Surrogate-model predictions for real and hypothetical materials (not calculations):

NiIr5Rh5Au (space group C2/m) | ML-r²SCAN | shear modulus 146 GPa
PdFeF7 (space group C2221) | ML-r²SCAN | shear modulus 30.7 GPa
Cs7Mg7O9(AuO3) (space group R3) | ML-r2SCAN+rVV10 | shear modulus 20.3 GPa
ScCu2Ge2 (space group I4/mmm) | ML-r²SCAN | shear modulus 52 GPa
MoFeCoNi (space group I-4m2) | ML-PBEsol | shear modulus 113 GPa
KTlSnF6 (space group P63/mmc) | ML-r²SCAN | shear modulus 10.7 GPa
CaScHfIr2 (space group I-4m2) | ML-r²SCAN | shear modulus 33.7 GPa
Na5HfPb3Au5S10 (space group C2/m) | ML-r²SCAN | shear modulus 14.5 GPa
Ca5MgCu (space group P4/mmm) | ML-r²SCAN | shear modulus 11.7 GPa
Ca4Nd3Ga2Ge11 (space group R-3m) | ML-r²SCAN | shear modulus 41.3 GPa
TaFe3Mo2As3O18 (space group P-1) | ML-r2SCAN+rVV10 | shear modulus 44.1 GPa
Nb2Be3Si (space group Fmmm) | ML-r²SCAN | shear modulus 151 GPa
AgZnYCdF8 (space group I-4m2) | ML-r²SCAN | shear modulus 24.3 GPa
tristrontium tellurate (space group Ia-3) | ML-r²SCAN | shear modulus 40.5 GPa
Ti3Ag5O9 (space group P-4) | ML-r²SCAN | shear modulus 22.4 GPa
ScNiAs (space group P-62m) | ML-r²SCAN | shear modulus 74 GPa